ML estimates for possibly hypothetical materials.

When the (0001) surface of Na3(OH)Te [R3m] is calculated with ML-r2SCAN, the estimated Eg,surf is 2.11 eV.
When PW [P4/nmm] is calculated with ML-r2SCAN, the F_vib(600 K) is -100 meV atom⁻¹.
We ran ML-r²SCAN+rVV10 on I₅LiMn₂ [I4/mcm] and found that its estimated band gap including spin-orbit coupling is 2.55 eV.
We ran ML-r2SCAN on AgZnMn4S8 [F-43m] and found that its characteristic Debye temperature Θ is 295 K.
When AuMo₉N₇Pd₃ [C222₁] is calculated with ML-r2SCAN, the ħω_p (intraband, unscreened) is 2.41 eV.
We ran ML-r2SCAN on Al₂Nb₆O₁₁ [P-3m1] and found that its density is 5.77 g/cm^3.
We ran ML-r2SCAN on Au₃InSiYZn₂ [I4mm] and found that its imaginary part of the interband dielectric function at 1.5 eV is 22.9.
When BiGaSn₂ [I-42d] is calculated with ML-LDA, the cell volume per atom is 31.6 Å^3/atom.